Values estimated by a neural network for real and hypothetical materials (not calculations).

| Formula | Symmetry | System | Theory | Remark | Result |
|---|---|---|---|---|---|
| amorphous SiO2/HfO2 with a dipole layer of Ag oxide | - | - | ML-r2SCAN | a learned potential made the glass; this method failed a lab check; the HfO2 is largely crystalline | threshold shift -0.945 V |
| F-43m YNiBi(110) on Pn-3m Cu2O(110) | - | - | ML-r2SCAN+rVV10 with HSE06 band edges | - | valence offset (film less substrate) 1.50 eV |
| amorphous SiO2/HfO2 with an oxide layer of 50% In and 50% Nd | - | - | ML-r2SCAN | a learned potential made the glass; this method failed a lab check; the HfO2 is largely crystalline | threshold shift -0.383 V |
| HfSe2 | P-3m1 | Nb on Hf's site | ML-HSE06 | further charges may be stable | transition level above valence band (0/-1) 0.88 eV |
| C13H14N2O6Se | P-1 | - | ML-r2SCAN+rVV10 | - | hole mass 8.7 m_e |
| Ba0.5Pb0.5Hf0.25Sn0.75O3/Sr0.5Pb0.5Zr0.75Sn0.25O3 interface, coherently strained to (001)-oriented SrSnO3 | - | - | an ML model of a dielectric-dependent hybrid + spin-orbit coupling | this method failed a lab check | electron barrier from the first layer into the second 0.69 eV |
| MnMg2 | I4/mmm | - | ML-r2SCAN | - | formation energy 0.04 eV per atom |
| Mg4CrIn3O10 | P63/mmc | - | ML-HSE06 | - | electronic permittivity 3.56 |
| ordered Hf0.5Zr0.5Co | Fm-3m | - | ML-r2SCAN | - | plasma frequency 4.53 eV |
| largely disordered TlZn on amorphous ZrO2 | - | - | ML-r2SCAN | a learned potential made the glass | unrelaxed work of separation 0.50 J/m² |
| Ag2InAlSe4 | I-42m | - | ML-r2SCAN+rVV10 | - | hole mass 0.79 m_e |
| Ho3Si2H2Se3N3 | P21/c | - | ML-DD-RSH-CAM with spin-orbit coupling | 4f levels left out | predicted band gap 3.46 eV |
| β-AlIn0.25Ga0.75O3/β-AlGaO3 interface, coherently strained to (001)-oriented β-Al1.25In0.25Ga0.5O3 | - | - | an ML model of a dielectric-dependent hybrid + spin-orbit coupling | this method failed a lab check | hole barrier from the first layer into the second 0.00 eV |
| In2Te3 | Cc | (110) surface | ML-r2SCAN | - | ionization potential 5.37 eV |
| Mg2ZrO4 | P2/c | - | ML-r2SCAN and r2SCAN+rVV10 | - | electronic permittivity 3.50 |
| (0 1 0)-oriented CoPdB surface | Fdd2 | - | ML-RPBE | - | adsorption energy of CO by RPBE -1.37 eV |
| GaAs0.4375Sb0.5625/Zn0.0625Mg0.9375S on In0.375Al0.625As(001) | - | - | ML-HSE06 + spin-orbit coupling | this method failed a lab check | electron barrier from the first layer into the second 0.47 eV |
| Cs3Sn5Te4Pb3Au | Pmmn | - | ML-r2SCAN | - | electronic permittivity 11.6 |
| tetragonal BaWO4(001) with a cubic HfRu(110) overlayer | - | - | ML-r2SCAN+rVV10 with HSE06 band edges | this method failed a lab check | electron barrier 1.27 eV |
| a-Ti0.37Ge0.34Y0.29O1.56N0.19 | - | - | ML-r2SCAN | a learned potential made the glass | formation energy -2.72 eV/atom |
| Hf2Ag2Sn | P4/mbm | - | ML-r2SCAN | - | shear modulus 45.0 GPa |
| (1 0 2)-oriented CaCu4As3 surface | P4/mmm | - | ML-BEEF-vdW, on RPBE's structures | - | adsorption energy of CO by BEEF-vdW -0.61 eV |
| LaPb3 on GaN(000-1) | - | - | ML-r2SCAN with HSE06 band edges | this method failed a lab check | electron barrier 1.22 eV |
| VSbTe | Immm | - | ML-r2SCAN | - | shear modulus 47.0 GPa |